EuGaO₃ (space group Pnma, #62) by ML-DFT-PBEsol (remark: without LO-TO splitting) => highest zone-center phonon frequency 657 cm⁻¹
Mn₃Co₂Ni₆Pt₄ (space group C2, #5) by ML-r2SCAN+rVV10 (remark: without LO-TO splitting) => highest zone-center phonon frequency 271 cm⁻¹
Zr₂Zn₆Bi₂O₁₃ (space group P2₁/m, #11) by ML-DFT-r2SCAN (remark: without LO-TO splitting) => highest zone-center phonon frequency 714 cm⁻¹
Rb4PuF10 (space group P4/m) by ML-DFT-r2SCAN (remark: without LO-TO splitting) => highest zone-center phonon frequency 539 cm⁻¹
Sr2HfSnO6 (space group P21/c) by ML-DFT-r2SCAN (remark: without LO-TO splitting) => highest zone-center phonon frequency 787 cm⁻¹
CaCl2 (space group Pnma) by ML-DFT-r2SCAN (remark: without LO-TO splitting) => highest zone-center phonon frequency 270 cm⁻¹
K₂LaUTe₄ (space group P2/m, #10) by ML-r2SCANh (remark: without LO-TO splitting) => highest zone-center phonon frequency 149 cm⁻¹
Ga₂Ni₂Bi₆C₃S₁₀ (space group P6̄m2, #187) by ML-r2SCAN+rVV10 (remark: without LO-TO splitting) => highest zone-center phonon frequency 1255 cm⁻¹
Na₂Cu₂US₄ (space group C2/m, #12) by ML-HSEsol (remark: without LO-TO splitting) => highest zone-center phonon frequency 326 cm⁻¹
Ni2In(IO4)3 (space group C2/c) by ML-r2SCAN+U (remark: without LO-TO splitting) => highest zone-center phonon frequency 807 cm⁻¹
Os₅As₄ (space group I4/m, #87) by ML-DFT-r2SCAN (remark: without LO-TO splitting) => highest zone-center phonon frequency 281 cm⁻¹
MgAlON (space group Pca2₁, #29) by ML-r2SCANh (remark: without LO-TO splitting) => highest zone-center phonon frequency 779 cm⁻¹
Cs2Na3Ga5Te10 (space group P3m1) by ML-r2SCAN+rVV10 (remark: without LO-TO splitting) => highest zone-center phonon frequency 267 cm⁻¹
Sr2YMnO5 (space group Cmc21) by ML-DFT-HSE06 (remark: without LO-TO splitting) => highest zone-center phonon frequency 659 cm⁻¹
Sc₄SiTe₈ (space group F4̄3m, #216) by ML-r2SCAN+rVV10 (remark: without LO-TO splitting) => highest zone-center phonon frequency 302 cm⁻¹
TaNb₃S₆ (space group P6₃22, #182) by ML-r2SCAN+rVV10 (remark: without LO-TO splitting) => highest zone-center phonon frequency 441 cm⁻¹
Cs₂KBa₂W₂O₈(AsO₄) (space group P1̄, #2) by ML-r2SCAN0 (remark: without LO-TO splitting) => highest zone-center phonon frequency 993 cm⁻¹
Sr₂GaAlTe₅ (space group P4₃22, #95) by ML-r2SCAN+rVV10 (remark: without LO-TO splitting) => highest zone-center phonon frequency 329 cm⁻¹
LiY2Ni2AgBr6Cl6 (space group P1) by ML-r2SCAN+U (remark: without LO-TO splitting) => highest zone-center phonon frequency 321 cm⁻¹
BaMg₃ZnTe₅ (space group P2₁3, #198) by ML-DFT-r2SCAN (remark: without LO-TO splitting) => highest zone-center phonon frequency 289 cm⁻¹
Na4Li2Pt3F18 (space group I-4) by ML-DFT-r2SCAN (remark: without LO-TO splitting) => highest zone-center phonon frequency 626 cm⁻¹
Rb₇CaRe₇F₅₈ (space group P4/nmm, #129) by ML-DFT-r2SCAN (remark: without LO-TO splitting) => highest zone-center phonon frequency 760 cm⁻¹
BaGe₃Se₆S₄ (space group P3, #143) by ML-r2SCAN+rVV10 (remark: without LO-TO splitting) => highest zone-center phonon frequency 415 cm⁻¹
NaAlTe2 (space group I4/mcm) by ML-DFT-r2SCAN (remark: without LO-TO splitting) => highest zone-center phonon frequency 343 cm⁻¹
Sr₄SnO₆ (space group R3̄c, #167) by ML-DFT-r2SCAN (remark: without LO-TO splitting) => highest zone-center phonon frequency 571 cm⁻¹
delta-niobium nitride by ML-DFT-r2SCAN (remark: without LO-TO splitting) => highest zone-center phonon frequency 385 cm⁻¹
La₂MoO₆ (space group P2₁/c, #14) by ML-r2SCANh (remark: without LO-TO splitting) => highest zone-center phonon frequency 812 cm⁻¹
CsSrVO4 (space group I4/m) by ML-DFT-r2SCAN (remark: without LO-TO splitting) => highest zone-center phonon frequency 878 cm⁻¹
Sn5Hf3O12 (space group Pbca) by ML-r2SCAN+U (remark: without LO-TO splitting) => highest zone-center phonon frequency 779 cm⁻¹
In₃CO₆ (space group R3̄, #148) by ML-r2SCAN+U (remark: without LO-TO splitting) => highest zone-center phonon frequency 1194 cm⁻¹
CaSnTeSe (space group I4₁32, #214) by ML-r2SCAN+rVV10 (remark: without LO-TO splitting) => highest zone-center phonon frequency 173 cm⁻¹
Sr4Li2Sb6Te5 (space group Pm) by ML-r2SCAN+rVV10 (remark: without LO-TO splitting) => highest zone-center phonon frequency 307 cm⁻¹